A fitted model's guesses for materials that may not exist (not calculations)

The (0001) surface of Sc2Mn3Si [R-3m] was studied in ML-r²SCAN, where its work function equals 3.10 eV.